Learned estimates of DFT results for possibly hypothetical materials (not simulated directly).

ML-r²SCAN run on TmCuW2O8 [P2/c], (010) surface (remark: 4f levels left out) finished: ionization potential (IP) = 5.05 eV
ML-r2SCAN+rVV10 with HSE06 band edges run on Rb2Se3 [#36], As on the Se site, in the growth that favours it most (remark: further charges may be stable) finished: defect formation enthalpy with the Fermi energy at midgap = 0.71 eV
ML-r²SCAN run on Mo2Zn [#217] finished: bare plasma frequency ω_pl = 3.64 eV
ML-HSE06+SOC run on interface of gallium antimonide with gallium arsenide (substrate: AlP(110)) (remark: this method failed a lab check) finished: valence-band edge of GaSb above that of GaAs = 1.19 eV